This document contains no calculations or measurements, only machine-learned estimates of what each named method would give. Some random noise has been added.

In the case of interstitial Fe next to interstitial N in zinc-blende SiGe (F-43m, an ordered alloy), the E_bind for neutral defects (isolated defects minus complex) from ML-estimated HSE06 is 1.8 eV.
Using ML-estimated HSE06, we find that the pairing energy (neutral defects, energy cost of separating the pair) for the Hf interstitial adjacent to a Se substitutional on C in 4H-SiC (P6₃mc) is 0.2 eV.
If you need the E_bind for neutral pair from neutral constituents (energy cost of separating the pair) for Zr on Ge's site next to interstitial Ti in diamond-cubic Ge (Fd-3m), ML-estimated HSE06 gives about 2.1 eV.
The predicted association energy (isolated defects minus complex) for neutral pair from neutral constituents for interstitial Cu next to interstitial Ta (Cu_i–Ta_i) in zircon-type hafnium silicate, using ML-estimated HSE06, is -0.19 eV.
Applied to Hfᵢ–Wᵢ in α-SnO (P4/nmm, #129), ML-estimated HSE06 gives the complex binding energy for neutral defects (positive = bound) as about -0.1 eV.
